These calculated values have been blurred a little, so none is exact.

In this work, the metastable (5+/4+) transition level above the valence band for the N_O–C_O complex in monoclinic zirconia (remark: a level of C_O–N_O may be missing) at the approximate DFT-r2SCAN level is about 2.60 eV.
The approximate DFT-HSE06 data give the migration energy along [0 1 0] for Na_i diffusion in β-gallium oxide (q=+1) as about 1.1 eV.
Approximate DFT-HSE06 association energy (energy released on pairing) for Na_Mg^{-} + Ti_Mg^{0} -> (Na_Mg–Ti_Mg)^{-} for the Ti_Mg–Na_Mg complex in magnesium oxide (Fm-3m, no. 225): -0.03 eV.
Evaluating the migration barrier for 3D diffusion for Fe_i diffusion in garnet YAG (q=+3, unpaired electrons: 5) with approximate DFT-HSE06 gives 1.4 eV.
In the approximate DFT-HSE06 description of F on O's site next to Zr on Sc's site in cubic Sc2O3 (Ia-3), the association energy (energy released on pairing) for neutral pair from neutral constituents is about 0.3 eV.
The table lists the approximate LDA (VASP, on a learned potential's structure) grain boundary segregation energy per defect for a Σ13(510) GB in Mo with O_i (site 1) + O_i (site 2) as -2.65 eV.
The approximate HSE06 with spin–orbit coupling number for the segregation energy relative to the bulk of the B-on-Si defect in atomic layer 2 (site 2, next to 4 Si atoms) of the Si/amorphous Ti0.50Si0.50 junction, sample 10 is about -0.8 eV.
We report the approximate r²SCAN+rVV10 with HSE06 band edges valence band step from the top layer to the bottom layer for a Sb2Te3/GeI2 van der Waals heterostructure (remark: this method failed a lab check: barrier for holes) as -1.1 eV.
Note on Ga substituting for Ge or Si at the Ge/Si(111) heterointerface (1.95×10¹⁴ per cm²): ΔE_seg (bulk Si → interface) with approximate DFT-HSE06 is about -0.47 eV.
Question: For diffusion of Pt-site Mn via Pt vacancies in fcc platinum (remark: In r2SCAN the guest polarises the host, so that the supercell has 16 Bohr magnetons at the lowest form, and 8 at the saddle), what is the vacancy formation energy in approximate DFT-r2SCAN? Answer: about 0.7 eV.
Evaluating the grain boundary segregation free energy for Sc in Cu at 850 K with approximate DFT-r2SCAN gives -0.96 eV.
Based on approximate r²SCAN+rVV10, the work per unit area to separate the interface into two free surfaces for cubic MgSe(100) deposited on hexagonal ZnO(11-20) is estimated at 1.46 J m-2.
Density functional theory with approximate DFT-r2SCAN puts the diffusion barrier in the (0 1 0) plane (upper limit) for Pd migration by the interstitial mechanism in HfZrO4 (Pc, ordered ferroelectric, charge +2) at about 1.8 eV.
Next is As_i diffusion in α-quartz germanium dioxide (q=+3), where approximate DFT-HSE06 puts the migration energy along [0 1 0] at about 0.62 eV.
